Machine-learning estimates, not calculations

## Fm-3m HoTe(100) on Fd-3m Si(100)
ML-predicted r2SCAN+rVV10 results
remark: this method failed a lab check: work of separation
work of separation: 1.4 J m-2

## ZrTe(10-10) [P-6m2] on Ho2O2Se(01-11) [P-3m1]
ML-predicted r2SCAN+rVV10 results
remark: this method failed a lab check: work of separation
work of separation: 0.4 J m-2

## P63/mmc V2GaC(0001) on P4/nmm WO3(001)
ML-predicted r2SCAN+rVV10 results
remark: this method failed a lab check: work of separation
work of separation: 2.3 J m-2

## F-43m ZnTe(111)B on Fm-3m BaF2(111)
ML-predicted r2SCAN+rVV10 results
work of separation: 0.3 J m-2